Surrogate-model predictions

[estimated HSE06] monoclinic HfO2 (P21/c), Lu on Hf's site next to interstitial Fe: binding energy (positive if they attract) (Lu_Hf(-1) + Fe_i(-1) → Lu_Hf–Fe_i(-2)) = 0.03 eV